Rough figures, taken from calculations and perturbed at random

beta-Ga2O3 (space group C2/m), C on O's site next to interstitial Ga | approximate HSE06 | pairing energy for (C_O–Ga_i)^{•} from C_O^{×} + Ga_i^{•} (> 0 is attractive) 3.26 eV
silicon (Si), pair made of substitutional As and substitutional S | approximate HSE06 | pairing energy for neutral pair from neutral constituents (> 0 is attractive) 1.25 eV